Surrogate-model predictions

Na3Sb(10-10) deposited on ZnSb2O6(101) was studied in ML-estimated r2SCAN+rVV10, where its separation work equals 1.33 J/m^2.
MgF2(110) deposited on YOF(0001) was studied in ML-estimated r2SCAN+rVV10, where its separation work equals 0.8 J/m^2.
Within ML-estimated r2SCAN+rVV10, Pd4S(001) deposited on BaTe(100) (remark: this method failed a lab check: work of separation) is found to have a separation work of 1.76 J/m^2.
Within ML-estimated r2SCAN+rVV10, Mo(111) deposited on TaNi2(110) is found to have a separation work of 4.97 J/m^2.